# Predictions of a model fitted to DFT for possibly hypothetical materials (not calculations)

Formula; Symmetry; Functional; Remark; Result
TiAl(101) on BaO(001) (rock salt structure); -; ML-r²SCAN+rVV10; this method failed a lab check; reversible work per unit area to separate the interface into two free surfaces 1.20 J/m^2
Nb4CAs2; Pbam; ML-DFT (r2SCAN); -; K_0 189 GPa
platinum diarsenide (PtAs2); Pnnm; ML-DFT (r2SCAN); -; predicted band gap 0.05 eV
ZnCdSe (Zn content 43.75%)/MgSSe (Se content 75%), strained to InP (110); -; ML-HSE06 + SOC; this method failed a lab check; valence-band offset (first layer minus the second layer) 0.95 eV